Estimates for ideal, clean interfaces

{"formula": "Pca21 HfO2(110) on Ia-3 Dy2O3(110)", "xc": "estimated r²SCAN+rVV10", "ideal work of separation (W_sep) [J/m²]": 3.28}
{"formula": "Ta2Se3 (10-1) [P2_1/m]/MgAg (110) [Pm-3m]", "xc": "estimated r²SCAN+rVV10", "ideal work of separation (W_sep) [J/m²]": 0.83}
{"formula": "BAs (110) [F-43m]/ZrSiO4 (110) [I4_1/amd]", "xc": "estimated r²SCAN+rVV10", "ideal work of separation (W_sep) [J/m²]": 0.47}
{"formula": "TiSi2 (010) [Fddd]/ScAlN2 (010) [Pmc2_1] [wurtzite (10-10)]", "xc": "estimated r²SCAN+rVV10", "remark": "this method failed a lab check: work of separation", "ideal work of separation (W_sep) [J/m²]": 1.96}
{"formula": "MoSi2 (110) [I4/mmm]/YMg (110) [Pm-3m]", "xc": "estimated r²SCAN+rVV10", "ideal work of separation (W_sep) [J/m²]": 2.78}
{"formula": "VTc (110) [Pm-3m]/CaTi2O4 (021) [Cmcm]", "xc": "estimated r²SCAN+rVV10", "ideal work of separation (W_sep) [J/m²]": 3.65}
{"formula": "I4/m Nb4N5(001) on Pm-3n V3Si(110)", "xc": "estimated r²SCAN+rVV10", "ideal work of separation (W_sep) [J/m²]": 3.98}
{"formula": "PdGa (110) [P2_13]/Mo2C (010) [Pbcn]", "xc": "estimated r²SCAN+rVV10", "ideal work of separation (W_sep) [J/m²]": 3.4}